Estimates for ideal, clean interfaces

When an orthorhombic HfSi2(001)/TaN(11-20) (P-62m) stack is calculated with surrogate r2SCAN+rVV10, the work of separation (WoS) is 2.56 J m-2.
When a cubic BaZrO3(100)/hexagonal YCuO2(11-20) stack is calculated with surrogate r2SCAN+rVV10, the work of separation (WoS) is 1.69 J m-2.
We ran surrogate r2SCAN+rVV10 on a delafossite PtCoO2(0001)/hexagonal LaZn5(0001) stack and found that its work of separation (WoS) is 5.01 J m-2.
When a cubic PbS(111)/rhombohedral RbDyS2(0001) stack is calculated with surrogate r2SCAN+rVV10, the work of separation (WoS) is 0.84 J m-2.
When a cubic ScAuSn(110)/chalcopyrite AgInTe2(110) stack is calculated with surrogate r2SCAN+rVV10, the work of separation (WoS) is 1.62 J m-2.
When a chalcopyrite CuBS2(110)/cubic BaS(100) stack is calculated with surrogate r2SCAN+rVV10, the work of separation (WoS) is 0.54 J m-2.
We ran surrogate r2SCAN+rVV10 on a bcc W(100)/cubic BP(110) stack (remark: this method failed a lab check: work of separation) and found that its work of separation (WoS) is 4.13 J m-2.
We ran surrogate r2SCAN+rVV10 on a fcc Ag(110)/tetragonal BiOI(001) stack (remark: this method failed a lab check: work of separation) and found that its work of separation (WoS) is 0.53 J m-2.
We ran surrogate r2SCAN+rVV10 on an orthorhombic Nb2B3(010)/hexagonal Ti5Si3(10-11) stack and found that its work of separation (WoS) is 4.55 J m-2.
When a trigonal SiTe2(01-11)/TiSi2(111) (Fddd) stack is calculated with surrogate r2SCAN+rVV10, the work of separation (WoS) is 1.05 J m-2.
We ran surrogate r2SCAN+rVV10 on an orthorhombic Cu2GeTe3(010)/rhombohedral Sb2Te2Se(0001) stack (remark: this method failed a lab check: work of separation) and found that its work of separation (WoS) is 0.24 J m-2.
We ran surrogate r2SCAN+rVV10 on a C15 YNi2(100)/orthorhombic Ni3B(011) stack and found that its work of separation (WoS) is 3.74 J m-2.